Machine-learning estimates, not calculations

1. theta-Al2O3 (C2/m), one Cu atom in place of a host Al atom and an extra N atom between lattice sites side by side: ML-estimated HSE06 E_B (neutral) 2.17 eV
2. wurtzite GaN, substitutional Y on the Ga sublattice beside a Fe atom occupying a Ga site: ML-HSE06 binding energy of the complex formed via Fe_Ga(-1) + Y_Ga(0) → Fe_Ga–Y_Ga(-1) 0.13 eV